Neural-network predictions for real and hypothetical materials (not simulated directly)

[ML-r2SCAN+rVV10] Fm-3m Ni(110) on R-3 CaPdF6(01-12) (remark: this method failed a lab check): work of separation = 2.61 J/m²
[ML-DFT (r2SCAN)] Sc4CuAgAu2 in R-3m: formation energy = -0.58 eV per atom
[ML-r2SCAN+rVV10] Ta24.2Ba7.6O68.2 glass (remark: a learned potential made the glass): formation energy = -3.15 eV/atom
[ML-r2SCAN+rVV10] hexagonal ZnCd2CuF9 in P-6, no. 174: formation energy = -2.23 eV per atom
[ML-DFT (r2SCAN)] a-ZrO2 covered by crystalline W3IrC4, interfacial oxygen 4.5 nm⁻² (remark: a learned potential made the glass; this method failed a lab check): effective work function = 4.94 eV
[ML-DFT (r2SCAN)] Y4NiZn3 in P4/mmm, neutral Y vacancy, Y-rich: formation energy = 2.16 eV
[ML-r2SCAN+U] SrCaFe2Ge2C2O12 in R-3, (10-14) surface: ionization potential = 4.86 eV
[ML-r2SCAN+rVV10] Ag3PaTe4 in C2/m, (021) surface: surface energy = 0.41 J/m²
[ML-DFT (r2SCAN)] (110) cubic PaRh3Hf surface in Pm-3m, no. 221: surface energy = 1.53 J/m²
[ML-r2SCAN+rVV10] tetragonal PrAu2Sn2 in I4/mmm, no. 139: bulk modulus = 90 GPa
[ML-r2SCAN+rVV10] Tl (0001) coating on Cu2O (111) (remark: this method failed a lab check): work of separation = 1.14 J/m²
[ML-r2SCAN+rVV10 with HSE06 band edges] tetragonal HgCdTe2 (001) [zincblende (100)] with a rhombohedral Ca2AsI (10-14) overlayer: valence offset (film less substrate) = 0.01 eV
[ML-DFT (r2SCAN)] Rh2Sn on SiGe(001): interface energy = -0.43 J/m²
[ML-r2SCAN+rVV10] Cu (001) coating on SrMoO3 (110) (remark: this method failed a lab check): work of separation = 1.59 J/m²
[ML-hybrid DFT (HSE06)] monoclinic germanium disulfide in P21/c, no. 14, nickel-for-germanium substitution (remark: further charges may be stable): transition level above valence band (0/-1) = 1.10 eV
[ML-r2SCAN+rVV10] Ba6Au2AsS in P-3m1: formation energy = -1.06 eV per atom
[ML-DFT (r2SCAN)] Na3AuS2 in R-3c, (02-21) surface: ionization potential = 4.00 eV
[ML-hybrid DFT (HSE06)] monoclinic Cs3InSb2Te2S4 in C2/m, no. 12: predicted band gap = 1.77 eV
[ML-r2SCAN+rVV10 with HSE06 band edges] Sn(100) on CaTiO3(100) (orthorhombic perovskite structure): electron barrier = 0.15 eV
[ML-r2SCAN+U] (001) monoclinic SrMn2Si2O7 surface in C2/c, no. 15, from the bulk band edges: ionization potential = 4.93 eV
[ML-DFT (r2SCAN)] monoclinic NdSnCl7 in P21, no. 4: electronic permittivity = 3.17
[ML-DFT (r2SCAN)] interface between NbZn3 and 4H-SiC (000-1): interface energy = 1.71 J/m²
[ML-r2SCAN+rVV10] La17.7Y13.5Si7.3O61.5 glass (remark: a learned potential made the glass): formation energy = -3.66 eV/atom
[ML-r2SCAN+rVV10] triclinic Bi24PdSb7S48 in P1, no. 1: hole mass = 4.9 m_e